Properties predicted by machine learning for possibly hypothetical materials (not calculations):

Within ML-r²SCAN, orthorhombic LaSc₅Al₂Rh (C222₁) is found to have a R at λ = 550 nm of 52.3 %.
orthorhombic Y₃Ir₂Ga₉ (Pmmm) was studied in ML-r²SCAN, where its R at λ = 550 nm equals 54.2 %.
Within ML-r²SCAN, Ce3Ir7Si4 (C2/m) is found to have a R at λ = 550 nm of 51.8 %.
tetragonal Ti₂PtAu (P4/mmm) was studied in ML-r²SCAN, where its R at λ = 550 nm equals 52.0 %.
Y12Ho4GaNi12Au3 (P4/nmm) was studied in ML-r²SCAN, where its R at λ = 550 nm equals 53.0 %.
Within ML-r²SCAN, SrCo2Al10 (Cmcm) is found to have a R at λ = 550 nm of 62.2 %.
Within ML-r²SCAN, orthorhombic Sr₂Al₃CrNi₆Au₁₈ (Amm2) is found to have a R at λ = 550 nm of 58.8 %.
orthorhombic YAuZn₄ (Cmcm) was studied in ML-r²SCAN, where its R at λ = 550 nm equals 62.8 %.
BaSrLa12Co10Ni3 (P-4m2) was studied in ML-r²SCAN, where its R at λ = 550 nm equals 55.7 %.
Pb6Fe (Cmmm) was studied in ML-r²SCAN, where its R at λ = 550 nm equals 68.3 %.
tetragonal Ca₂Zr₂BiSb (P4mm) was studied in ML-r2SCAN+rVV10, where its R at λ = 550 nm equals 37.6 %.
orthorhombic Mg₄Sc₄AlZn₄Ga₃ (Pmm2) was studied in ML-r²SCAN, where its R at λ = 550 nm equals 57.4 %.
Within ML-r²SCAN, BaPd6Mg12 (R-3m) is found to have a R at λ = 550 nm of 69.2 %.
Within ML-r²SCAN, tetragonal Pa₄Sn₁₀BSe₁₉ (I4̄2m) is found to have a R at λ = 550 nm of 39.5 %.
Within ML-r²SCAN, tetragonal PrNi₂Si₂ (I4/mmm) is found to have a R at λ = 550 nm of 37.0 %.
Zr3CoIr2ZnAl2 (Amm2) was studied in ML-r²SCAN, where its R at λ = 550 nm equals 54.3 %.
tetragonal ZrIn₂Al (I4₁/amd) was studied in ML-r²SCAN, where its R at λ = 550 nm equals 57.0 %.
tetragonal Ba₂Zn₂Ni (P4/mmm) was studied in ML-r²SCAN, where its R at λ = 550 nm equals 52.1 %.
tetragonal LaAl₂Sn (P4/mmm) was studied in ML-r²SCAN, where its R at λ = 550 nm equals 68.5 %.
Within ML-r²SCAN, orthorhombic Y₆NiIrAu₁₀ (P222₁) is found to have a R at λ = 550 nm of 51.6 %.
orthorhombic Y₄GaGeN (Cmcm) was studied in ML-r²SCAN, where its R at λ = 550 nm equals 43.6 %.
Within ML-r²SCAN, orthorhombic Sr₄CsNaN₂ (Amm2) is found to have a R at λ = 550 nm of 26.1 %.
Within ML-r²SCAN, LaCo2Sn (R-3m) is found to have a R at λ = 550 nm of 49.6 %.
orthorhombic DyPdSi (Pnma) was studied in ML-r²SCAN, where its R at λ = 550 nm equals 43.7 %.